Estimates from a network trained on simulations for possibly hypothetical materials (not first-principles results)

With ML-r²SCAN, we obtain for LaNiSi (I41md) an unscreened Drude plasma energy of 2.76 eV.